Surrogate-model predictions

crystal & space group & case & functional & result \\
\hline
ZnSe & F-43m & Br(i) in charge state +1, zinc-blende & ML-estimated r2SCAN & migration barrier 0.73 eV \\
GeO2 & P42/mnm & migration of interstitial S, rutile, charge +2 & ML-estimated HSE06 & migration enthalpy 1.57 eV \\